Within ML-r2SCAN, a-Si51Hf29Se20 (remark: a learned potential made the glass) is found to have a static relative permittivity ε_r of 16.3.

amorphous Al81N19 at 2.488 g/cm³ was studied in ML-r2SCAN (remark: a learned potential made the glass), where its static relative permittivity ε_r equals 15.4.